Estimates from a network trained on simulations for known or invented materials.

Calculations on amorphous Ta52Si48 oxide with ML-r2SCAN+rVV10 (remark: a learned potential made the glass) yield a density of 5.01 g/cm³.

With ML-r2SCAN+rVV10, we obtain for amorphous tellurium silicon titanium oxide (Si/(Te+Si+Ti) = 0.36, Ti/(Te+Si+Ti) = 0.08) (remark: a learned potential made the glass) a density of 4.39 g/cm³.

Calculations on a-SnZnInAlOx (Sn:Zn:In:Al = 44:25:22:9) with ML-r2SCAN+rVV10 (remark: a learned potential made the glass) yield a density of 6.25 g/cm³.

With ML-r2SCAN+rVV10, we obtain for amorphous K42P35Si23 oxide (remark: a learned potential made the glass) a density of 2.51 g/cm³.

With ML-r2SCAN+rVV10, we obtain for amorphous Al76Hf12Ba12 oxide (remark: a learned potential made the glass) a density of 4.36 g/cm³.

Calculations on a-Sn–Mg–Te (11 at.% Sn, 8 at.% Mg and 81 at.% Te) with ML-r2SCAN+rVV10 (remark: a learned potential made the glass) yield a density of 5.69 g/cm³.

With ML-r2SCAN+rVV10, we obtain for amorphous germanium zirconium hafnium oxide (Zr/(Ge+Zr+Hf) = 0.43, Hf/(Ge+Zr+Hf) = 0.14) (remark: a learned potential made the glass) a density of 5.47 g/cm³.

Calculations on Fe–Hf–B amorphous alloy (64 at.% Fe, 17 at.% Hf and 19 at.% B) with ML-r²SCAN (remark: a learned potential made the glass) yield a density of 9.34 g/cm³.

Calculations on a-In-Zn-Sn-O (cation ratio In:Zn:Sn = 39:33:28) with ML-r2SCAN+rVV10 (remark: a learned potential made the glass) yield a density of 6.50 g/cm³.

With ML-r2SCAN+rVV10, we obtain for a-Ge–As–S (59 at.% Ge, 19 at.% As and 22 at.% S) (remark: a learned potential made the glass) a density of 4.55 g/cm³.

Calculations on a-HfSiZrTaOx (Hf:Si:Zr:Ta = 74:12:11:3) with ML-r2SCAN+rVV10 (remark: a learned potential made the glass) yield a density of 8.16 g/cm³.

With ML-r²SCAN, we obtain for Ni–Co–B–P amorphous alloy (60 at.% Ni, 7 at.% Co, 9 at.% B and 24 at.% P) (remark: a learned potential made the glass) a density of 7.47 g/cm³.

With ML-r2SCAN+rVV10, we obtain for amorphous Si68B26Mg6 oxide (remark: a learned potential made the glass) a density of 2.15 g/cm³.

With ML-r2SCAN+rVV10, we obtain for amorphous Al82B18 oxynitride with 13% N (remark: a learned potential made the glass) a density of 2.97 g/cm³.

With ML-r²SCAN, we obtain for Fe–Co–W–B amorphous alloy (75 at.% Fe, 5 at.% Co, 4 at.% W and 16 at.% B) (remark: a learned potential made the glass) a density of 8.18 g/cm³.

With ML-r2SCAN+rVV10, we obtain for a-Al-La-Si-O-N (cation ratio Al:La:Si = 70:16:14, N/(N+O) = 0.5) (remark: a learned potential made the glass) a density of 3.84 g/cm³.